{"formula": "P42/mnm TaO2(100) on P-62m CaP(10-10), fit 2", "xc": "ML-r²SCAN+rVV10", "remark": "this method failed a lab check", "work of separation [J m-2]": 1.70}
{"formula": "P213 CoSi(100) on Pm-3m HfRu(110)", "xc": "ML-r²SCAN+rVV10", "remark": "this method failed a lab check", "work of separation [J m-2]": 4.15}
{"formula": "Pm-3m HoHg(111) on P4/mmm NbIr(101)", "xc": "ML-r²SCAN+rVV10", "remark": "this method failed a lab check", "work of separation [J m-2]": 3.06}
{"formula": "SrCaSn(101)/Zr2InN(0001)", "xc": "ML-r²SCAN+rVV10", "remark": "this method failed a lab check", "work of separation [J m-2]": 2.05}
{"formula": "Cc Cu2SnS3(010) on R-3m Tl2O(0001)", "xc": "ML-r²SCAN+rVV10", "remark": "this method failed a lab check", "work of separation [J m-2]": 0.40}
{"formula": "HgIn(11-20)/Si(100)", "xc": "ML-r²SCAN+rVV10", "remark": "this method failed a lab check", "work of separation [J m-2]": 1.63}
{"formula": "SrPd5(10-10)/AlGaN2(010) [wurtzite (10-10)]", "xc": "ML-r²SCAN+rVV10", "remark": "this method failed a lab check", "work of separation [J m-2]": 2.28}
{"formula": "Pm-3m ZrRu(110) on P63/mmc Ti3AlC2(0001)", "xc": "ML-r²SCAN+rVV10", "remark": "this method failed a lab check", "work of separation [J m-2]": 4.40}
{"formula": "Pnma Ir3Si4(100) on P63/mmc Li3As(10-11)", "xc": "ML-r²SCAN+rVV10", "remark": "this method failed a lab check", "work of separation [J m-2]": 1.62}
{"formula": "PtO2(110)/Cu(100)", "xc": "ML-r²SCAN+rVV10", "remark": "this method failed a lab check", "work of separation [J m-2]": 2.77}
{"formula": "Y2Ti2O7(100)/MgPSe3(0001)", "xc": "ML-r²SCAN+rVV10", "remark": "this method failed a lab check", "work of separation [J m-2]": 0.30}
{"formula": "Fm-3m Al(100) on Pnnm RuAs2(101)", "xc": "ML-r²SCAN+rVV10", "remark": "this method failed a lab check", "work of separation [J m-2]": 2.52}
{"formula": "Fm-3m Pb(100) on P21/c MoO2(010)", "xc": "ML-r²SCAN+rVV10", "remark": "this method failed a lab check", "work of separation [J m-2]": 0.74}
{"formula": "P-3m1 PtTe2(0001) on P3221 SiO2(10-11), fit 3", "xc": "ML-r²SCAN+rVV10", "remark": "this method failed a lab check", "work of separation [J m-2]": 0.72}
{"formula": "AlAs(110)/Rh2O3(100)", "xc": "ML-r²SCAN+rVV10", "remark": "this method failed a lab check", "work of separation [J m-2]": 2.16}
{"formula": "hexagonal MoS2(0001)/PrCd(111)", "xc": "ML-r²SCAN+rVV10", "remark": "this method failed a lab check", "work of separation [J m-2]": 1.32}
{"formula": "SrMnO3(100)/FeB-type ThSi(001)", "xc": "ML-r²SCAN+rVV10", "remark": "this method failed a lab check", "work of separation [J m-2]": 4.57}
{"formula": "R-3m Bi(0001) on Pnma GdScO3(001)", "xc": "ML-r²SCAN+rVV10", "remark": "this method failed a lab check", "work of separation [J m-2]": 0.42}
{"formula": "Fm-3m ScSb(100) on P4/mmm TiAlN2(001) [rock salt (100)]", "xc": "ML-r²SCAN+rVV10", "remark": "this method failed a lab check", "work of separation [J m-2]": 1.41}
{"formula": "Zr2InN(10-10)/Ag2F(01-11)", "xc": "ML-r²SCAN+rVV10", "remark": "this method failed a lab check", "work of separation [J m-2]": 2.00}
{"formula": "BeSe(110)/Li2Te(111), fit 2", "xc": "ML-r²SCAN+rVV10", "remark": "this method failed a lab check", "work of separation [J m-2]": 0.22}
{"formula": "Fm-3m MgO(100) on Cmc21 Bi2GeO5(100)", "xc": "ML-r²SCAN+rVV10", "remark": "this method failed a lab check", "work of separation [J m-2]": 1.06}
{"formula": "PrAlO3(0001)/Cr2AlC(0001)", "xc": "ML-r²SCAN+rVV10", "remark": "this method failed a lab check", "work of separation [J m-2]": 2.20}
{"formula": "HfC(100)/LaAsTe(001)", "xc": "ML-r²SCAN+rVV10", "remark": "this method failed a lab check", "work of separation [J m-2]": 1.03}
{"formula": "Na(110)/Ru7B3(10-10)", "xc": "ML-r²SCAN+rVV10", "remark": "this method failed a lab check", "work of separation [J m-2]": 1.79}
{"formula": "CuBr(100)/NdS(100)", "xc": "ML-r²SCAN+rVV10", "remark": "this method failed a lab check", "work of separation [J m-2]": 1.27}
{"formula": "Ni3Si(100)/HfSiO4(100)", "xc": "ML-r²SCAN+rVV10", "remark": "this method failed a lab check", "work of separation [J m-2]": 1.47}
{"formula": "CuSbS2(100)/Pb(111)", "xc": "ML-r²SCAN+rVV10", "remark": "this method failed a lab check", "work of separation [J m-2]": 0.65}
{"formula": "TaN(10-10) [P-6m2]/hexagonal CuAlO2(10-10)", "xc": "ML-r²SCAN+rVV10", "remark": "this method failed a lab check", "work of separation [J m-2]": 1.21}
{"formula": "Ag(110)/Ca4P2O(101)", "xc": "ML-r²SCAN+rVV10", "remark": "this method failed a lab check", "work of separation [J m-2]": 1.35}
{"formula": "P63/mmc Cd(0001) on P3221 SiO2(10-10)", "xc": "ML-r²SCAN+rVV10", "remark": "this method failed a lab check", "work of separation [J m-2]": 1.38}
{"formula": "Pm-3m LuMg(111) on Pnma YCuS2(100)", "xc": "ML-r²SCAN+rVV10", "remark": "this method failed a lab check", "work of separation [J m-2]": 1.76}